Estimated by a model fitted to DFT

We ran estimated r2SCAN+rVV10 on the loellingite FeAs₂(101)/sulvanite-type Cu₃TaTe₄(100) interface and found that its interfacial work of separation is 1 J m⁻².
When P6/mmm SrPd5(10-10) on P-3m1 Mg3Sb2(10-11) is calculated with estimated r2SCAN+rVV10 (remark: this method failed a lab check: work of separation), the interfacial work of separation is 2.6 J m⁻².